Estimated by a model fitted to DFT

beta-Ga2O3 [C2/m], nearest-neighbour pair of a single Al atom replacing Ga and K at an interstitial site by ML-predicted HSE06 -> Fermi-level-dependent binding energy at mid-gap 0.07 eV
monoclinic ZrO2, S_O-Zr_O complex by estimated HSE06 -> pair binding energy (S_O(0) + Zr_O(0) → S_O–Zr_O(0)) 0.95 eV
theta-Al2O3, C on O's site next to interstitial H by estimated HSE06 -> reaction energy gain for C_O(-1) + H_i(+1) → C_O–H_i(0) 2.3 eV
β-Si3N4, Ga replacing a Si atom next to interstitial O by ML-HSE06 -> stabilization energy of the pair in Ga_Si(-1) + O_i(0) → Ga_Si–O_i(-1) 0.06 eV
monoclinic HfO2, B on Hf's site next to interstitial Li by estimated HSE06 -> stabilization energy of the pair in B_Hf(0) + Li_i(+1) → B_Hf–Li_i(+1) 1.29 eV
cubic Y2O3, Mg atom occupying an Y site paired with interstitial Be by ML-predicted HSE06 -> complex binding energy for total charge +1 1.24 eV
SiGe, ordered as zinc blende (the real alloy is random), N on Ge's site next to Pd on Si's site by surrogate HSE06 -> energy gain upon N_Ge(0) + Pd_Si(0) → N_Ge–Pd_Si(0) 1.2 eV
wurtzite AlN, nearest-neighbor pair of Mn substituting for Al and Ca replacing an Al atom by ML-HSE06 -> binding energy, neutral complex from neutral partners 1.13 eV
alpha-quartz SiO2, P occupying one Si site directly beside substitutional S on the O site by ML-estimated HSE06 -> binding energy (positive if they attract) (P_Si(-1) + S_O(0) → P_Si–S_O(-1)) 1.2 eV
zinc-blende InP [F-43m], Mo_In-Sr_In pair by estimated HSE06 -> equilibrium binding energy at the conduction band's bottom 0.22 eV
diamond cubic Si [Fd-3m], interstitial N atom with one Ag atom in place of a host Si atom as its nearest neighbour by ML-estimated HSE06 -> binding energy (Fermi level at mid-gap) 1.45 eV
orthorhombic Si2N2O, In-on-Si substitution paired with Ba at a site normally held by Si at nearest-neighbour distance by surrogate HSE06 -> pair binding energy (Ba_Si(+1) + In_Si(+1) → Ba_Si–In_Si(+2)) 0.74 eV
bixbyite In2O3, Ca on In's site next to Ta on In's site by surrogate HSE06 -> equilibrium binding energy at the host's own trapped hole's level 0.25 eV
CuAu-I ordered InGaAs2, interstitial Li atom next to Mn on the In sublattice, an ordered alloy by ML-estimated HSE06 -> complex binding energy with E_F at the valence band's top 0.23 eV
4H-SiC, complex of sulfur at a carbon site and tin on the silicon site by surrogate HSE06 -> binding energy for E_F pinned at the conduction band's bottom 0.12 eV
alpha-Ge, Ge monovacancy in the first coordination shell of substitutional Li on the Ge site by ML-HSE06 -> pair binding energy for a Fermi level at the conduction band's bottom 0.64 eV
A-type La2O3, nearest-neighbor pair of Zr in place of one La atom and Lu on the La site by estimated HSE06 -> pair binding energy for a Fermi level at the conduction band's bottom 0.03 eV
wurtzite GaN [P63mc], Al_Ga-Ga_N complex by ML-predicted HSE06 -> binding energy (Fermi level at the valence band's top) 0.26 eV
zinc-blende ZnS, Cl_S-La_Zn complex by ML-HSE06 -> binding energy evaluated at the conduction band's bottom 0.1 eV
zinc-blende ZnSe, Al at a Zn site next to a vacant Zn site by estimated HSE06 -> binding energy, neutral complex from neutral partners 2.39 eV
HfZrO4 [Pc], Ta on the Hf sublattice paired with Mn occupying one Zr site at nearest-neighbour distance, an ordered alloy by surrogate HSE06 -> neutral binding energy 2.99 eV
C [Fd-3m], single H interstitial with the Sc-on-C substitution as its nearest neighbour by ML-HSE06 -> binding energy (positive if they attract) (between neutral defects) 3.27 eV
rutile GeO2 [P42/mnm], substitutional Y on the Ge sublattice next to a Ni interstitial by estimated HSE06 -> binding energy of the pair in charge state -1 0.37 eV
rhombohedral LaAlO3, complex of the Ta-on-La substitution and an interstitial Li atom at nearest-neighbour separation by surrogate HSE06 -> binding energy with pair and constituents neutral 0.84 eV